Task: estimate the ML-r2SCAN+rVV10 result for Bi and Po on each other's sites in Bi2O2(PoO3) [Aem2] (charge: 0).
Answer: formation energy of a close antisite pair 0.21 eV

Q: What does ML-r2SCAN give for the (Nb_Zr + Zr_Nb) defect complex in ZrNb2C2 [R-3m, rhombohedral] (charge: 0)?
A: The formation energy of a close antisite pair is 0.31 eV.

Task: estimate the ML-r2SCAN+rVV10 result for Cs and K on each other's sites in Cs3KNp2Se6 [C2/m] (charge: 0).
Answer: formation energy of a close antisite pair 0.48 eV

Q: What does ML-r2SCAN give for the (As_Cd + Cd_As) defect complex in K4CdAsP [Cm, monoclinic] (charge: 0)?
A: The formation energy of a close antisite pair is 1.36 eV.